# Neural-network predictions for real and hypothetical materials

CuPd (110)/La-terminated X1 oxyorthosilicate-structured La₂SiO₅ (010) stack
functional: ML-r2SCAN+rVV10
remark: this method failed a lab check
work of separation: 1.04 J/m²

Pb₃MgS₄ (I4̄3m, No. 217), sulfur diffusing interstitially, path: the easiest
functional: ML-r2SCAN+rVV10 on a learned potential's paths
migration barrier: 0.52 eV

amorphous Al₂O₃/TiO₂-doped SiO₂ (8.7 mol% Al₂O₃ and 7.6 mol% TiO₂)
functional: ML-DFT-HSE06
remark: a learned potential made the glass
estimated gap with tail states: 4.82 eV

RbScSi2Te6 (R-3m), temperature: 300
functional: ML-DFT-r2SCAN
mean lattice thermal conductivity with one isotope of each element at 300 K by the Boltzmann equation in r2SCAN: 0.43 W/(m K)

In₅As₃Se₃ (P4̄2m, No. 111)
functional: ML-DFT-r2SCAN
electronic permittivity by r2SCAN: 9.3

LaNbO₃ (P2₁, No. 4)
functional: ML-r2SCAN+rVV10
energy of formation: -3.29 eV per atom

Sc₃CoC₄ (Immm, No. 71)
functional: ML-r2SCAN+rVV10
energy of formation: -0.54 eV per atom

MgMnF₆ (R3̄, No. 148)
functional: ML-r2SCAN+U and HSE06
electronic permittivity: 2.41

CaZn₂B₂As₂O₁₁ (Cmce, No. 64)
functional: ML-r2SCAN+rVV10
hole mass: 3.4 m_e

La6Al2Cr2Pd5 (Fmmm)
functional: ML-DFT-r2SCAN
estimated band gap: 0.00 eV

MgZnInAgSe₄ (R3, No. 146)
functional: ML-DFT-HSE06
electronic permittivity: 5.89

CoSi₂ (111) contact to 1L-BiOI
functional: ML-r2SCAN+rVV10
unrelaxed work of separation: 0.28 J/m²

K₄TlBr₆ (P4/mnc, No. 128)
functional: ML-DFT-HSE06
estimated band gap: 0.57 eV

YMgMnZn2 (P-6m2)
functional: ML-DFT-r2SCAN
plasma frequency: 3.70 eV

interface of β-AlGaO₃ with β-Al₁.₅Ga₀.₅O₃, strained to β-Ga₂O₃ (2̄01)
functional: an ML model of a dielectric-dependent hybrid with spin–orbit coupling
remark: this method failed a lab check
electron barrier from the first layer into the second: 0.38 eV

a-Hf₂Sc₂O₇ gate dielectric on InP
functional: ML-r2SCAN with hybrid band edges
remark: a learned potential made the glass; this method failed a lab check
electron barrier: 2.64 eV

Pt₄Al (P4/m, No. 83), neutral vacant platinum site, platinum-rich environment
functional: ML-DFT-r2SCAN
defect formation energy: 0.91 eV

Ta₁₂Sn₃Bi₄O₃₉ (Cc, No. 9)
functional: ML-DFT-r2SCAN
bulk modulus: 108 GPa

amorphous SiO2/HfO2 with an oxide layer of 75% Eu and 25% Mg
functional: ML-DFT-r2SCAN
remark: a learned potential made the glass; this method failed a lab check; the HfO2 is largely crystalline
threshold shift: -0.402 V

Ca₅ScO₆ (C2/m, No. 12), (101̄)-oriented surface
functional: ML-DFT-r2SCAN
work function: 2.88 eV

double perovskite La₂MgTiO₆, substitutional promethium on the magnesium site
functional: ML-DFT-HSE06
remark: further charges may be stable; 4f levels left out
transition level above valence band (+1/0): 4.35 eV

Cs₄UGe₈O₂₀ (P2₁/c, No. 14)
functional: ML-r2SCAN+U and HSE06
electronic permittivity: 2.81

Pb (111) contact to 1L-InSe
functional: ML-r2SCAN+rVV10 with HSE06 band edges
remark: this method failed a lab check
electron barrier: 0.09 eV

Cu₃(AsO₄)₂ (P1̄, No. 2), (011̄)-oriented surface, from the bulk band edges
functional: ML-DFT-HSE06
ionization potential: 8.10 eV